# Values estimated by a neural network for possibly hypothetical materials (not first-principles results)

NaScO2 (Fd-3m); ML-G0W0 with spin-orbit coupling; estimated bandgap energy: 6.7 eV
LaPt2 on top of AlGaN2(000-1); ML-DFT-r2SCAN; energy per unit interface area: 1.5 J m⁻²
SnNa4S4(110) surface (P-421c, No. 114); ML-r²SCAN+rVV10; ionisation energy: 4.9 eV
Ba4Cu7Si2P11 (Fmm2), Ba and Cu on each other's sites, charge: 0; ML-DFT-r2SCAN; ΔE for site exchange of a nearby atom pair: 3.5 eV